Surrogate-model predictions

CaSe(100) on KAs(001) by ML-predicted r2SCAN+rVV10 -> work of separation 0.31 J/m²
film of Ir(111) on B-terminated Mo2B(001) (CuAl2 type) by ML-predicted r2SCAN+rVV10 (remark: this method has passed no lab check, and failed one on pairs that react) -> work of separation 4.8 J/m²
ScRh3(110) on RuSb2(110) by ML-predicted r2SCAN+rVV10 (remark: this method failed a lab check: work of separation) -> work of separation 3.12 J/m²
DyH2(110) on Rh(100) by ML-predicted r2SCAN+rVV10 -> work of separation 3.12 J/m²
Cmcm YGe(010) on P-31c Ti6O(0001) by ML-predicted r2SCAN+rVV10 -> work of separation 3.17 J/m²
Ti3AlC(111) on ThRh3(111) by ML-predicted r2SCAN+rVV10 -> work of separation 4.85 J/m²
WC(10-10) on Ac2O3(0001) by ML-predicted r2SCAN+rVV10 (remark: this method failed a lab check: work of separation) -> work of separation 1.87 J/m²
film of Na(110) on Ti-terminated Ti2AlN(0001) (211 MAX type) by ML-predicted r2SCAN+rVV10 (remark: this method has passed no lab check, and failed one on pairs that react) -> work of separation 1.57 J/m²
YIr2(111) on ScTaO4(010) by ML-predicted r2SCAN+rVV10 (remark: this method failed a lab check: work of separation) -> work of separation 1.84 J/m²
NbPd3(001) on BiCuS2(001) by ML-predicted r2SCAN+rVV10 (remark: this method failed a lab check: work of separation) -> work of separation 2.17 J/m²
Cu(111) on Ti-ended Ti3SiC2(0001) (312 MAX structure) by ML-predicted r2SCAN+rVV10 (remark: this method has passed no lab check, and failed one on pairs that react) -> work of separation 4.14 J/m²
hexagonal C(0001) on La2O2Te(103) by ML-predicted r2SCAN+rVV10 (remark: this method failed a lab check: work of separation) -> work of separation 0.32 J/m²
MgCl2(0001) on Cs2GeF6(111) by ML-predicted r2SCAN+rVV10 -> work of separation 0.18 J/m²
Ca5P3O12F(0001) on PbBr2(001) by ML-predicted r2SCAN+rVV10 -> work of separation 0.43 J/m²
Cd2GeAs4(001) on MgSc2S4(100) by ML-predicted r2SCAN+rVV10 -> work of separation 0.61 J/m²
Nb(110) on YAg(110) by ML-predicted r2SCAN+rVV10 -> work of separation 2.73 J/m²